Estimated by a model fitted to DFT

An extra, interstitial Fe atom next to an extra, interstitial O atom in monoclinic HfO2 was studied in estimated HSE06, where its binding energy with the Fermi level at mid-gap equals 1.17 eV.
Within surrogate HSE06, the 1NN complex of Cl substituting for O with an extra Be atom between lattice sites in α-Al2O3 is found to have a binding energy (positive if they attract) (Fermi level at the conduction band's bottom) of 0.73 eV.
Within surrogate HSE06, a single Sc atom replacing Ga and the Mn_i defect on neighbouring sites in α-GaN is found to have a complex binding energy for total charge 0 of 0.35 eV.
Within surrogate HSE06, a single Cr interstitial and a single O vacancy side by side in monoclinic ZrO2 (P21/c) is found to have a charge-neutral pair binding energy of 1.27 eV.
Within ML-HSE06, Bi on Si's site next to Cl on C's site in 4H-SiC is found to have an energy gain upon Bi_Si(-1) + Cl_C(0) → Bi_Si–Cl_C(-1) of 1.34 eV.
The first-neighbour pair formed by substitutional Fe on the Al site and the H interstitial in wurtzite AlN (P63mc) was studied in ML-estimated HSE06, where its energy released by the reaction Fe_Al(0) + H_i(+1) → Fe_Al–H_i(+1) equals 0.27 eV.